Surrogate-model predictions

According to surrogate hybrid DFT (HSE06), a pair made of a Cu interstitial defect and a K interstitial defect in silicon (remark: shallow levels aren't counted) has a charge-state transition level (0/+) referenced to the VBM of 1 eV. According to surrogate DFT (r2SCAN), diffusion of interstitial As in hafnium oxide in P2_1/c (monoclinic, q = +5) has a migration barrier of 2.86 eV.